Neural-network predictions for real and hypothetical materials (not first-principles results).

ML-DFT-r2SCAN run on solid solution of antimony in tantalum at a temperature of 500 K finished: GB segregation free energy = -0.74 eV
ML-DFT-HSE06 run on BiBaS2F [P4/nmm], (001) surface, from the bulk band edges finished: ionisation energy = 5.46 eV
ML-r2SCAN+rVV10 run on In5As4 [Fm-3c] finished: incompressibility = 54 GPa
ML-r2SCAN with HSE06 band edges run on Ru2B3/silicon(111) (remark: this method failed a lab check) finished: n-type barrier height = 0.56 eV
ML-DFT-r2SCAN run on Hf3Nb4B2Pb2N3 [P3m1] finished: resistivity ρ at 300 K = 26.6 μΩ-cm
ML-HSE06+SOC run on indium phosphide–In0.125Al0.875As heterointerface, (001) orientation, at the in-plane lattice constant of GaAs (remark: this method failed a lab check) finished: valence band offset E_v(InP) − E_v(In0.125Al0.875As) = 0.11 eV
ML-DFT-r2SCAN run on SnSiSe2 [Pmc21] (remark: without LO-TO splitting) finished: maximum zone-center phonon frequency (no LO-TO splitting) = 382 cm⁻¹
ML-DD-RSH-CAM run on GaN [P63mc], Ho on Ga's site (remark: further charges may be stable; 4f levels left out) finished: trap level E_t − E_v (+1/0) = 0.19 eV
ML-r2SCAN+D3 run on gallium-silicon-arsenic-selenium glass (27 at.% Ga, 11 at.% Si, 20 at.% As and 42 at.% Se) (remark: a learned potential made the glass) finished: estimated energy gap excluding band tails = 1.86 eV
ML-DFT-r2SCAN run on CuBaP2O7 [P21/c], (100) surface finished: specific surface energy = 0.57 J/m^2
ML-r2SCAN+rVV10 run on AgHgTeF [Pmma], (112) surface finished: specific surface energy = 0.35 J/m^2
an ML model of a dielectric-dependent hybrid+SOC run on strontium zirconate–sodium niobate heterointerface, (001) orientation, at the in-plane lattice constant of GdScO3 (remark: this method failed a lab check) finished: conduction band offset E_c(NaNbO3) − E_c(SrZrO3) = -2.19 eV
ML-r2SCAN+rVV10 run on monolayer WSe2 on Cu3Au(111) finished: unrelaxed interfacial cleavage energy = 0.69 J/m^2
ML-r2SCAN+rVV10 run on interface between iron(110) and yttrium orthoaluminate (100) (orthorhombic perovskite structure) (remark: this method failed a lab check) finished: work of separation W_sep = 1.74 J/m^2
ML-r2SCAN+rVV10 run on monolayer PtSe2 on Al(100) finished: unrelaxed interfacial cleavage energy = 0.62 J/m^2
ML-r2SCAN+rVV10 run on amorphous Ca48Si30Se22 oxide (remark: a learned potential made the glass) finished: material density = 3.33 g/cm^3